crystal  space group  functional  result
PrIn2Sb2  P63/mmc  ML-r2SCAN+rVV10  electronic density of states at the Fermi level N(EF) 0.23 per eV per atom
Re2Al2Pu3Y6Rb9O26  Pm  ML-r2SCAN shifted to the HSE06 gap  coefficient of direct absorption for 589 nm light 0 per μm